Properties predicted by machine learning for materials that may not exist (not calculations)

NiZrN2 (space group R-3m) by ML-GW (G0W0 from r2SCAN) → predicted electronic band gap 1.46 eV
GeSeS3 (space group C2) by ML-DD-RSH-CAM with spin-orbit coupling → predicted electronic band gap 3.14 eV
GaSr2SbO6 (space group I4/m) by ML-HSE06 → predicted electronic band gap 3.19 eV
Zn4HgSeS4 (space group I-4) by ML-HSE06 → predicted electronic band gap 2.37 eV
Ga3TaIn (space group P6_3) by ML-DD-r2SCANH with spin-orbit coupling → predicted electronic band gap 0.31 eV
TiOS (space group P2_13) by ML-HSE06 → predicted electronic band gap 2.32 eV
K3NaSi4O10 (space group P2_1) by ML-HSE06 → predicted electronic band gap 6.11 eV
SnSrP2 (space group I4/mcm) by ML-HSE06 with spin-orbit coupling → predicted electronic band gap 0.64 eV